These calculated values have been blurred a little, so none is exact

Calculations on the complex formed by a S-for-O substitution and a Sn-for-Hf substitution in monoclinic HfO2 (P2_1/c) with approximate HSE06 hybrid DFT (remark: S_O–Sn_Hf(+8) has rearranged away from the named sites; the host may rearrange around S_O–Sn_Hf(+8); S_O–Sn_Hf(+8) may not be converged; S_O(+8) may not be converged; a level of S_O–Sn_Hf may be missing) yield a complex binding energy (> 0 is attractive) for (S(O)-Sn(Hf))⁸⁺ formed from S(O)⁸⁺ + Sn(Hf)⁰ of -0.05 eV.